Estimates, from a fitted model

For each compound: ML-estimated fundamental gap [eV]; ML-estimated polycrystalline shear modulus [gigapascals]
Fm-3m Ba2ScSb0.75P0.25O6, 4.33 100
PdLuBr₂Cl₃, 2.11 8
Hf₀.₉₇Cu₀.₀₃S₂, 1.98 27
C₀.₈Se₀.₂, 2.36 14
PbCoGa₄Se₇S, 1.90 21
SbTeBr, 1.35 11
CeKGeS₄, 2.57 15
Zn₀.₉₁Hg₀.₀₉Se, 2.04 27
Zn₀.₀₁Mn₀.₉₉Te, 1.61 18
CuB₂S₂O₂, 1.69 41
Rb0.9Cs0.1Cl, 8.17 7.5
Br₀.₂Cl₀.₈, 2.77 4.3
Ag₂BeGeSe₄, 2.00 20
Zn₀.₉₄Y₀.₀₆O, 3.23 43
Zr₀.₈₄Ti₀.₁₆O₂, 3.98 90
Ag2HgSn0.9Si0.1S4, 1.51 15
Nb₂.₇Ti₀.₃Cl₈, 1.02 15
Al₂CuTlSe₄, 2.00 20
Ba₀.₉₉₉Nd₀.₀₀₁SnO₃, 3.11 100
W₃Cd₆Se₇S₅, 1.69 17
Sn₀.₉₆Ge₀.₀₄S, 1.14 20
HfS₁.₆₆Se₀.₃₄, 1.71 27
AlPrZnHg₄Te₈, 0.92 15
Be4CoP2N7, 3.55 140